Values estimated by a neural network for possibly hypothetical materials:

ML-r²SCAN+rVV10 run on GdScO3(100) [Pnma]/RuSi(110) [P2_13] finished: closest atomic contact across the interface = 1.70 Å
ML-r²SCAN+rVV10 run on Rb2PbCl6(111) [Fm-3m]/6H SiC(0001)A, lattice match 2 finished: closest atomic contact across the interface = 2.05 Å
ML-r²SCAN+rVV10 run on Se(10-10) [P3_121]/BaCu2O2(001) [I4_1/amd] finished: closest atomic contact across the interface = 2.14 Å
ML-r²SCAN+rVV10 run on Cu6Sn5(001) [C2/c]/PbSe(100) [Fm-3m] finished: closest atomic contact across the interface = 2.40 Å
ML-r²SCAN+rVV10 run on Hf3AlN(001) [Cmcm]/Pr2O2Se(0001) [P-3m1] finished: closest atomic contact across the interface = 1.99 Å
ML-r²SCAN+rVV10 run on PbBr2(001) [Pnma]/Ba3P4(010) [Fdd2] finished: closest atomic contact across the interface = 2.70 Å
ML-r²SCAN+rVV10 run on AlB2(0001) [P6/mmm]/VN(100) [Fm-3m] finished: closest atomic contact across the interface = 1.94 Å
ML-r²SCAN+rVV10 run on NbN(10-10) [P-6m2]/TmNiSb(100) [F-43m] finished: closest atomic contact across the interface = 1.90 Å
ML-r²SCAN+rVV10 run on Pm-3n Mo3Si(100) on Pbcm PbO(100), fit 2 finished: closest atomic contact across the interface = 2.42 Å
ML-r²SCAN+rVV10 run on NbC(100) [Fm-3m]/Tl2PtCl6(100) [Fm-3m], lattice match 3 finished: closest atomic contact across the interface = 2.77 Å
ML-r²SCAN+rVV10 run on P63/mmc Mg(0001) on P42/mnm FeGa3(101) finished: closest atomic contact across the interface = 2.59 Å
ML-r²SCAN+rVV10 run on RbH(110) [Fm-3m]/CuAl(11-2) [C2/m] finished: closest atomic contact across the interface = 1.60 Å